{"compound": "glassy Si₀.₆₂₈C₀.₁₂₈N₀.₂₄₄:H (14 at.% H, density 2.395 g/cm³)", "method": "ML-r²SCAN+rVV10", "remark": "a learned potential made the glass", "formation energy [eV atom⁻¹]": -0.24}
{"compound": "glassy Sc-B-Na-Si-O (cation ratio Sc:B:Na:Si = 66:19:10:5)", "method": "ML-r²SCAN+rVV10", "remark": "a learned potential made the glass", "formation energy [eV atom⁻¹]": -3.40}
{"compound": "glassy B₀.₇₂₅C₀.₂₇₅:H (49 at.% H, density 1.297 g/cm³)", "method": "ML-r²SCAN+rVV10", "remark": "a learned potential made the glass", "formation energy [eV atom⁻¹]": -0.09}
{"compound": "glassy Hf-Nb-Si-Ti-O (cation ratio Hf:Nb:Si:Ti = 31:28:27:14)", "method": "ML-r²SCAN+rVV10", "remark": "a learned potential made the glass", "formation energy [eV atom⁻¹]": -3.19}